A neutral sulfur vacancy (VS) in AlSn2SbS2 [Pnma] (S-rich limit) was studied in ML-DFT-HSE06, where its formation energy equals 3.0 eV.